Estimates, from a fitted model

Columns: ML-estimated thermal conductivity [W/mK]; ML-estimated volume modulus [GPa]; ML-estimated Vickers hardness [GPa]
La0.97Sr0.03B5.86: 98 170 25
Mg1.26Tm0.001Mo0.739O4: 3.74 62 6.0
Co5Bi3Se12: 1.22 60 2.8
HgSe0.94S0.06 (P6_3mc): 0.72 54 0.45
Ge5Te4P4S7: 1.54 23 1.7
Ba3Tb3Al5GeO17: 1.74 130 9
RhSbTi: 14.3 140 6.4
RbPO2 (Pmmn): 1.83 25 2.0
SrTa2I12 (C2): 0.487 11 0.8
La0.77Yb1.23Ge2O7: 3.11 130 8
Co2SnPd2: 30.9 170 3.5
Rb3SbF6: 0.65 21 1.1
Ca2.958Al1.79Ga0.15Fe0.099Co0.003Si3O12 (Ia-3d): 6.7 170 15
Mn3Sn2Te6: 1.17 28 1.3
Sr3Sn2As4: 1.30 45 3.0
Zr0.62Ti0.38CoSb: 12.2 130 7.4
SmNi4P12: 7.7 140 11
Ge0.896Si0.224Co0.98Sb0.9: 4.81 120 8
CoTa2S6 (C2/m): 7.3 48 3.1
Cs6LiTa2GaS10: 0.61 20 1.6
InSb(SeI)2: 0.55 20 0.78
NdIO2Br4: 0.75 20 1.3
Cu3NbS3.98Se0.02: 3.94 43 3.3
BeGeSb2: 21.5 61 5.3